Surrogate-model predictions

estimated r2SCAN+rVV10 run on Ni3Se2(10-11) (R32) with a Nb(100) (Im-3m) overlayer finished: work of separation = 3.27 J/m2
estimated r2SCAN+rVV10 run on V(111) (Im-3m) with a Ni3P(110) (I-4) overlayer finished: work of separation = 4.4 J/m2
estimated r2SCAN+rVV10 run on film of Cu3Au(111) on LaAlO3(11−20) (remark: this method failed a lab check: a work of adhesion's change between two substrates) finished: work of separation = 1.06 J/m2
estimated r2SCAN+rVV10 run on PdSb2(110) (Pa-3) with a W(100) (Im-3m) overlayer finished: work of separation = 3.71 J/m2
estimated r2SCAN+rVV10 run on Sb2S3(101) (Pnma) with a NiSb2(010) (Pnnm) overlayer (remark: this method failed a lab check: work of separation) finished: work of separation = 0.51 J/m2
estimated r2SCAN+rVV10 run on Sc5Si3(0001) (P63/mcm) with a Ta2AlC(0001) (P63/mmc) overlayer finished: work of separation = 4.21 J/m2
estimated r2SCAN+rVV10 run on Pm-3m HfIr3(100) on C2/m Pt3Si(110) finished: work of separation = 4.95 J/m2
estimated r2SCAN+rVV10 run on Nb5Se4(100) (I4/m) with a LaPd3(110) (Pm-3m) overlayer finished: work of separation = 1.33 J/m2
estimated r2SCAN+rVV10 run on NbIr3(110) (Pm-3m) with a Sb(01-15) (R-3m) overlayer finished: work of separation = 3.1 J/m2
estimated r2SCAN+rVV10 run on TiGa3(101) (I4/mmm) with a Fe(110) (Im-3m) overlayer finished: work of separation = 3.84 J/m2
estimated r2SCAN+rVV10 run on NbC(100) (Fm-3m) with an InBi(001) (P4/nmm) overlayer finished: work of separation = 0.76 J/m2
estimated r2SCAN+rVV10 run on Co2MnSi(110) (Fm-3m) with a Ni2Ge(101) (Pnma) overlayer finished: work of separation = 3.65 J/m2
estimated r2SCAN+rVV10 run on ZrSe2(0001) (P-3m1) with an YAg(111) (Pm-3m) overlayer (remark: this method failed a lab check: work of separation) finished: work of separation = 1.73 J/m2
estimated r2SCAN+rVV10 run on AgCl(110) (Fm-3m) with a La2TiO5(100) (Pnma) overlayer finished: work of separation = 1.35 J/m2
estimated r2SCAN+rVV10 run on film of Pb(111) on W-terminated WC(0001) (remark: this method has passed no lab check, and failed one on pairs that react) finished: work of separation = 2.6 J/m2
estimated r2SCAN+rVV10 run on Ti(10-11) (P63/mmc) with a ThIr5(0001) (P6/mmm) overlayer finished: work of separation = 7.03 J/m2
estimated r2SCAN+rVV10 run on Zr(0001) (P63/mmc) with a TiSi(001) (Pnma) overlayer finished: work of separation = 3.41 J/m2
estimated r2SCAN+rVV10 run on I4/mmm MoSi2(101) on I4/mmm TiH2(112) finished: work of separation = 2.39 J/m2
estimated r2SCAN+rVV10 run on Fe3Si(111) (Fm-3m) with a Nb3B2(111) (P4/mbm) overlayer finished: work of separation = 4.74 J/m2
estimated r2SCAN+rVV10 run on SrZrN2(10-14) (R-3m) with a Zr(10-10) (P63/mmc) overlayer (remark: this method failed a lab check: work of separation) finished: work of separation = 1.99 J/m2
estimated r2SCAN+rVV10 run on Ta2C(0001) (P-3m1) with a MoSi2(110) (I4/mmm) overlayer finished: work of separation = 5.03 J/m2
estimated r2SCAN+rVV10 run on Pd7Se2(10-1) (P21/c) with a Nb3Au(100) (Pm-3n) overlayer finished: work of separation = 4.12 J/m2
estimated r2SCAN+rVV10 run on HfC(100) (Fm-3m) with a Co2Si(100) (Pnma) overlayer finished: work of separation = 4.12 J/m2
estimated r2SCAN+rVV10 run on PtIn2(111) (Fm-3m) with an AuSn4(001) (Ccce) overlayer finished: work of separation = 1.23 J/m2
estimated r2SCAN+rVV10 run on ZnIn2Se4(001) (I-4) with a Sn(100) (I41/amd) overlayer (remark: this method failed a lab check: work of separation) finished: work of separation = 0.81 J/m2
estimated r2SCAN+rVV10 run on W(110) (Im-3m) with a W2B(211) (I4/mcm) overlayer finished: work of separation = 6.29 J/m2
estimated r2SCAN+rVV10 run on Fm-3m Pb(111) on P42/nmc Nb4O5(101) finished: work of separation = 1.27 J/m2
estimated r2SCAN+rVV10 run on I-42d SiO2(110) on P4/nmm Ba2OTe(001) finished: work of separation = 1.57 J/m2
estimated r2SCAN+rVV10 run on MnF2(100) (P42/mnm) with a TaP(001) (I41md) overlayer (remark: this method failed a lab check: work of separation) finished: work of separation = 2.36 J/m2
estimated r2SCAN+rVV10 run on P-3m1 SiTe2(0001) on Ama2 Sr2SnS4(100) (remark: this method failed a lab check: work of separation) finished: work of separation = 0.27 J/m2
estimated r2SCAN+rVV10 run on Ge(100) (Fd-3m) with a MgSiAs2(110) (I-42d) overlayer finished: work of separation = 0.98 J/m2
estimated r2SCAN+rVV10 run on AgYTe2(001) (P-421m) with a Sr(10-10) (P63/mmc) overlayer (remark: this method failed a lab check: work of separation) finished: work of separation = 0.8 J/m2